# Learned estimates of DFT results for possibly hypothetical materials (not calculations)

When monolayer ZrNCl on RhTe2 is calculated with ML-r2SCAN+rVV10 with HSE06 band edges (remark: this method failed a lab check), the electron barrier is 0.50 eV. We ran ML-r2SCAN+rVV10 with HSE06 band edges on MoSe2 monolayer on a Mg(10-10) electrode (remark: this method failed a lab check) and found that its electron barrier is 0.50 eV.